Output of a DFT surrogate for materials that may not exist

ML-r2SCAN+rVV10 gives the (10-1) surface of C8H18N2S (P-1) (from the bulk band edges) an ionization energy of 4.75 eV.